| crystal | space group | functional | result |
|---|---|---|---|
| TaPd2/InGaP2(001) | - | ML-r2SCAN | interface energy 0.4 J/m^2 |
| Ga6Si2GePt24 | Pmma, #51 | ML-r2SCAN | shear modulus G 74 GPa |